Estimates from a network trained on simulations for possibly hypothetical materials (not first-principles results).

## AmLaO8V2 (I-4m2, No. 119)
ML-r²SCAN results
energy difference from the first conduction band to the next with the same spin: 1.22 eV